Machine-learning estimates, not calculations

crystal & symmetry & system & theory & remark & result \\
\hline
zircon-type HfSiO4 & - & vanadium interstitial adjacent to Ge on the Hf site & ML-predicted HSE06 & - & complex binding energy (energy released on pairing) for Ge_Hf[0] + vanadium_i[+1] ⇌ (Ge_Hf-vanadium_i)[+1] 1.52 eV \\
quartz-type GeO2 & - & K on the Ge site next to a Se_O substitution & estimated HSE06 & shallow levels aren't counted & ε(0/-1) measured down from the conduction band edge 3.1 eV \\
rhombohedral perovskite LaAlO3 & - & Nb_La substitutional defect next to substitutional Ge on the Al site & ML-HSE06 & shallow levels aren't counted & transition level above valence band (+1/0) 4.79 eV \\
monoclinic HfO2 & - & interstitially diffusing Pd [0] & ML-predicted r2SCAN & - & activation energy for migration 2.34 eV \\
α-quartz SiO2 & P3221 & nearest-neighbor pair of Lu in place of one Si atom and Ga replacing a Si atom & ML-predicted HSE06 & - & fixed-charge binding energy (q = -2) -1.18 eV \\
3C-SiC & F-43m & Zn on Si's site next to interstitial Cl & surrogate HSE06 & - & energy released by the reaction Zn_Si(0) + Cl_i(+1) → Zn_Si–Cl_i(+1) 1.2 eV \\
cubic BN & - & vacancy of N next to interstitial Fe & ML-estimated HSE06 & - & binding energy of the pair in charge state +3 0.12 eV \\
silicon & - & complex of Ga in place of one Si atom and Sc on the Si site & surrogate HSE06 & shallow levels aren't counted & 0/-1 ionization level above the VBM 0.74 eV \\
fluorite CaF2 & - & tellurium in place of one fluorine atom beside a carbon atom occupying a fluorine site & estimated HSE06 & - & energy lowering upon pairing, C_F(+5) + Te_F(+1) → C_F–Te_F(+6) 1.06 eV \\
wurtzite ZnO & - & +3 state of mobile interstitial I & ML-estimated r2SCAN & - & migration barrier 1 eV \\
β-Ga2O3 & - & substitutional antimony on the gallium sublattice next to interstitial chromium & ML-HSE06 & - & binding energy (positive if they attract) (Sb_Ga(0) + Cr_i(+1) → Sb_Ga–Cr_i(+1)) 0.29 eV \\
Y3Al5O12 & - & Hf atom at an interstitial site in the 0 charge state, garnet & ML-HSE06 & - & migration barrier 1.14 eV \\
hexagonal La2O3 & P-3m1 & Cr_i interstitial paired with an O_i interstitial & ML-estimated HSE06 & - & binding energy for Cr_i(+3) + O_i(-2) → Cr_i–O_i(+1) 1.54 eV \\
ZrSiO4 & I41/amd & Ca on Si's site next to Y on Zr's site & ML-estimated HSE06 & shallow levels aren't counted & transition level below conduction band (+2/+1) 6.42 eV \\
SiGe, ordered as zinc blende (the real alloy is random) & - & complex of Au in place of one Ge atom and Sn at a Ge site & surrogate HSE06 & - & binding energy in the neutral charge state 0.12 eV \\
zinc-blende ZnS & - & C occupying one Zn site next to Sn occupying one Zn site & estimated HSE06 & - & binding energy of the neutral pair 1.06 eV \\